Q: What does ML-r2SCAN give for rhombohedral Ir5MgSc5Si4 in R-3m, no. 166?
A: The absorption cross section per particle volume (C_abs/V) for a small sphere immersed in water, 700 to 1350 nm is 5.58 μm²/μm³.

Task: estimate the ML-r2SCAN+rVV10 result for Y3Au in Cmcm.
Answer: absorption cross section per particle volume (C_abs/V) for a small sphere immersed in water, 700 to 1350 nm 5.88 μm²/μm³

Q: What does ML-r2SCAN give for hexagonal Be6Cu5GaGe10Hf9 in P-62m, no. 189?
A: The absorption cross section per particle volume (C_abs/V) for a small sphere immersed in water, 700 to 1350 nm is 4.70 μm²/μm³.

Task: estimate the ML-r2SCAN result for orthorhombic As3RhTa12 in Pmmm, no. 47.
Answer: absorption cross section per particle volume (C_abs/V) for a small sphere immersed in water, 700 to 1350 nm 3.23 μm²/μm³

Task: estimate the ML-r2SCAN result for orthorhombic AlDyMn in Pnma, no. 62.
Answer: absorption cross section per particle volume (C_abs/V) for a small sphere immersed in water, 700 to 1350 nm 5.14 μm²/μm³

Task: estimate the ML-r2SCAN result for Co3Y8Ga in Pm-3m.
Answer: absorption cross section per particle volume (C_abs/V) for a small sphere immersed in water, 700 to 1350 nm 4.94 μm²/μm³

Task: estimate the ML-r2SCAN result for orthorhombic AuNi4Pd7Sb16 in P2_12_12_1, no. 19.
Answer: absorption cross section per particle volume (C_abs/V) for a small sphere immersed in water, 700 to 1350 nm 3.68 μm²/μm³

Q: What does ML-r2SCAN give for TiMnP in P-62m?
A: The absorption cross section per particle volume (C_abs/V) for a small sphere immersed in water, 700 to 1350 nm is 4.34 μm²/μm³.

Q: What does ML-r2SCAN give for trigonal Mg6O in P-31m, no. 162?
A: The absorption cross section per particle volume (C_abs/V) for a small sphere immersed in water, 700 to 1350 nm is 2.43 μm²/μm³.

Q: What does ML-r2SCAN give for hexagonal IrNi3Rh2Sn3 in P-62m, no. 189?
A: The absorption cross section per particle volume (C_abs/V) for a small sphere immersed in water, 700 to 1350 nm is 5.26 μm²/μm³.

Q: What does ML-r2SCAN+rVV10 give for monoclinic GeSe4Ti in P2/m, no. 10?
A: The absorption cross section per particle volume (C_abs/V) for a small sphere immersed in water, 700 to 1350 nm is 5.52 μm²/μm³.

Q: What does ML-r2SCAN give for TiCuAu4 in P4/mmm?
A: The absorption cross section per particle volume (C_abs/V) for a small sphere immersed in water, 700 to 1350 nm is 5.43 μm²/μm³.

Task: estimate the ML-r2SCAN result for hexagonal AuLaPdSi in P6_3mc, no. 186.
Answer: absorption cross section per particle volume (C_abs/V) for a small sphere immersed in water, 700 to 1350 nm 8.02 μm²/μm³

Task: estimate the ML-r2SCAN result for cubic Au4GaY in F-43m, no. 216.
Answer: absorption cross section per particle volume (C_abs/V) for a small sphere immersed in water, 700 to 1350 nm 2.91 μm²/μm³

Task: estimate the ML-r2SCAN result for BaCa2Sn3 in P4/mmm.
Answer: absorption cross section per particle volume (C_abs/V) for a small sphere immersed in water, 700 to 1350 nm 5.29 μm²/μm³

Task: estimate the ML-r2SCAN result for trigonal Be2Cu3GeW5Zn in P3m1, no. 156.
Answer: absorption cross section per particle volume (C_abs/V) for a small sphere immersed in water, 700 to 1350 nm 3.77 μm²/μm³

Task: estimate the ML-r2SCAN result for LaY2Ag6 in P6/mmm.
Answer: absorption cross section per particle volume (C_abs/V) for a small sphere immersed in water, 700 to 1350 nm 4.23 μm²/μm³

Q: What does ML-r2SCAN give for orthorhombic Ge3Hf2Si21Ta9W in Pmm2, no. 25?
A: The absorption cross section per particle volume (C_abs/V) for a small sphere immersed in water, 700 to 1350 nm is 3.85 μm²/μm³.

Task: estimate the ML-r2SCAN result for orthorhombic Co3LaNd in Cmc2_1, no. 36.
Answer: absorption cross section per particle volume (C_abs/V) for a small sphere immersed in water, 700 to 1350 nm 3.87 μm²/μm³

Task: estimate the ML-r2SCAN result for tetragonal Ni8P6Sr3 in P4_2/mnm, no. 136.
Answer: absorption cross section per particle volume (C_abs/V) for a small sphere immersed in water, 700 to 1350 nm 7.76 μm²/μm³

Q: What does ML-r2SCAN give for YGe2 in Cmmm?
A: The absorption cross section per particle volume (C_abs/V) for a small sphere immersed in water, 700 to 1350 nm is 4.74 μm²/μm³.

Q: What does ML-r2SCAN give for La2RuPdN in P4/mmm?
A: The absorption cross section per particle volume (C_abs/V) for a small sphere immersed in water, 700 to 1350 nm is 5.67 μm²/μm³.

Task: estimate the ML-r2SCAN result for Sr9Sc3Fe16Pt8 in C2/m.
Answer: absorption cross section per particle volume (C_abs/V) for a small sphere immersed in water, 700 to 1350 nm 6.36 μm²/μm³

Task: estimate the ML-r2SCAN result for monoclinic Au3Pt13Zr4 in C2/m, no. 12.
Answer: absorption cross section per particle volume (C_abs/V) for a small sphere immersed in water, 700 to 1350 nm 3.78 μm²/μm³